ML-r2SCAN+rVV10 gives Pb(111)/calcite-structured CaCO3(10−14) (remark: this method failed a lab check) an ideal work of separation of 0.33 J/m2.